Estimated by a model fitted to DFT

{"formula": "hafnium zirconate", "sg": "Pc, monoclinic", "case": "(Li_Hf–La_Hf) defect complex, compositionally ordered alloy", "xc": "ML-predicted HSE06", "remark": "shallow levels aren't counted", "transition level above valence band (0/-1) [eV]": 1.15}
{"formula": "wurtzite aluminium nitride", "case": "(Se_N–Re_Al) defect complex", "xc": "ML-predicted HSE06", "remark": "shallow levels aren't counted", "transition level above valence band (+2/+1) [eV]": 2.47}
{"formula": "m-zirconium(IV) oxide", "case": "(Li_Zr–B_Zr) defect complex", "xc": "ML-HSE06", "remark": "shallow levels aren't counted", "transition level above valence band (0/-1) [eV]": 1.2}
{"formula": "α-quartz silicon(IV) oxide", "sg": "P3₂21, trigonal", "case": "(Se_O–Mg_Si) defect complex", "xc": "surrogate HSE06", "remark": "shallow levels aren't counted", "transition level above valence band (+2/+1) [eV]": 1.87}
{"formula": "β-trisilicon tetranitride", "sg": "P6₃/m, hexagonal", "case": "(Y_Si–Sc_Si) defect complex", "xc": "surrogate HSE06", "remark": "shallow levels aren't counted", "transition level above valence band (+1/0) [eV]": 0.23}
{"formula": "rhombohedral lanthanum aluminium oxide", "case": "(V_La–Cu_Al) defect complex", "xc": "estimated HSE06", "remark": "shallow levels aren't counted", "transition level above valence band (-4/-5) [eV]": 3.53}
{"formula": "α-aluminum(III) oxide", "case": "(S_O–C_O) defect complex", "xc": "estimated HSE06", "remark": "shallow levels aren't counted", "transition level above valence band (-1/-2) [eV]": 5.16}
{"formula": "monoclinic hafnium(IV) oxide", "case": "(Cuᵢ–W_Hf) defect complex", "xc": "ML-estimated HSE06", "remark": "shallow levels aren't counted", "transition level above valence band (0/-1) [eV]": 4.86}
{"formula": "bixbyite diindium trioxide", "case": "(Se_O–Al_In) defect complex", "xc": "estimated HSE06", "remark": "shallow levels aren't counted", "transition level above valence band (+2/0) [eV]": 1.52}
{"formula": "sinoite (disilicon dinitride oxide)", "case": "(S_O–Ge_Si) defect complex", "xc": "surrogate HSE06", "remark": "shallow levels aren't counted", "transition level above valence band (+2/+1) [eV]": 0.23}
{"formula": "zinc-blende AlAs", "sg": "F-43m", "case": "Ca on Al's site next to P on Al's site", "xc": "ML-HSE06", "remark": "shallow levels aren't counted", "transition level above valence band (0/-1) [eV]": 1.56}